Estimated by a model fitted to DFT

Compound; Symmetry; System; Method; Result
litharge-type SnO; -; Hf on Sn's site next to Y on Sn's site; ML-HSE06; binding energy in the neutral charge state 0.03 eV
hexagonal GaN; -; complex of Li on the Ga site and Y replacing a Ga atom; surrogate HSE06; binding energy when E_F lies at the conduction band's bottom 0.16 eV
rhombohedral LaAlO3; -; nearest-neighbor pair of the O vacancy and In at an Al site; ML-HSE06; binding energy of the complex formed via In_Al(0) + v_O(0) → In_Al–v_O(0) 1.01 eV
wurtzite AlN; -; strontium in place of one aluminum atom paired with a V_Al vacancy; ML-estimated HSE06; binding energy in the neutral charge state 2.05 eV
diamond; -; Be on C's site next to interstitial F; ML-HSE06; E_B (neutral) 3.58 eV
α-Al2O3; -; nearest-neighbour pair of Li at a site normally held by Al and the F interstitial; ML-HSE06; binding energy (positive if they attract) (Fermi level at mid-gap) -0.47 eV
β-Si3N4; P63/m; single C atom replacing N next to C substituting for N; ML-predicted HSE06; binding energy for E_F pinned at the conduction band's bottom -0.66 eV
β-Ga2O3; C2/m; I on O's site next to interstitial Ni; estimated HSE06; reaction energy gain for I_O(+1) + Ni_i(+1) → I_O–Ni_i(+2) -0.34 eV
4H-SiC; -; extra, interstitial C atom beside Li at a Si site; estimated HSE06; binding energy at E_F = the conduction band's bottom 0.36 eV
rutile GeO2; -; S occupying one O site with Ga occupying one Ge site as its nearest neighbour; estimated HSE06; energy gain upon Ga_Ge(-1) + S_O(+2) → Ga_Ge–S_O(+1) 1.11 eV
monoclinic HfO2; -; Cu at an interstitial site directly beside substitutional Ta on the Hf site; ML-estimated HSE06; complex binding energy with E_F at the conduction band's bottom 0.28 eV
crystalline InGaZnO4, with Ga and Zn ordered in rows; -; complex of substitutional Be on the Zn sublattice and substitutional Na on the In sublattice; surrogate HSE06; energy gain upon Be_Zn(0) + Na_In(-2) → Be_Zn–Na_In(-2) 0.09 eV
monoclinic ZrO2; -; W-on-Zr substitution in the first coordination shell of the F_O substitutional defect; surrogate HSE06; energy released by the reaction F_O(0) + W_Zr(-1) + e⁻ → F_O–W_Zr(-2) 0.39 eV
cuprite (Cu2O); -; Al substituting for Cu next to an interstitial Fe atom; surrogate HSE06; binding energy for Al_Cu(+1) + Fe_i(+1) → Al_Cu–Fe_i(+2) -0.28 eV
wurtzite ZnO; -; nearest-neighbour configuration of substitutional Ga on the Zn site and an extra C atom between lattice sites; surrogate HSE06; neutral-state association energy 0.06 eV
diamond-cubic Ge; Fd-3m; Sn atom occupying a Ge site next to substitutional Te on the Ge sublattice; ML-predicted HSE06; binding energy in the neutral charge state 0.06 eV
2H-MoS2; P63/mmc; complex of As on the Mo site and Ti on the Mo site; estimated HSE06; pair binding energy (As_Mo(-1) + Ti_Mo(-1) → As_Mo–Ti_Mo(-2)) -0.11 eV
diamond cubic Si; Fd-3m; extra, interstitial copper atom paired with a silicon interstitial; ML-HSE06; binding energy (attraction positive) for Cu_i(+1) + Si_i(0) → Cu_i–Si_i(+1) 0.86 eV
HfSiO4; I41/amd; Mo_Hf substitution next to Nb substituting for Hf; ML-estimated HSE06; binding energy in the neutral charge state 0.16 eV
rutile SnO2; P42/mnm; Ni substituting for Sn next to substitutional Zr on the Sn sublattice; ML-predicted HSE06; binding energy for E_F pinned at mid-gap 0.23 eV
CuAu-type InGaAs2; -; nearest-neighbor pair of a Ni_i interstitial and a Ge atom occupying a Ga site, an ordered alloy; ML-estimated HSE06; equilibrium binding energy at the valence band's top -0.15 eV
cubic BN; -; La_B-V_N complex; ML-HSE06; association energy for La_B(0) + v_N(+1) → La_B–v_N(+1) 3.25 eV
zinc-blende InP; F-43m; Be on In's site next to K on In's site; ML-estimated HSE06; binding energy (Fermi level at the conduction band's bottom) -0.2 eV
zinc-blende GaSb; -; nearest-neighbour configuration of Hf on the Ga sublattice and a single Cr interstitial; surrogate HSE06; pair binding energy (Hf_Ga(+1) + Cr_i(0) + e⁻ → Hf_Ga–Cr_i(0)) 0.31 eV